ML-HSE gives CoAlSi (Fddd, no. 70) a predicted E$_{gap}$ of 0.00 eV.